Formula  Symmetry  Functional  Shear modulus [GPa]
C15H12N4O2  P-1, no. 2  ML-r2SCAN  5.2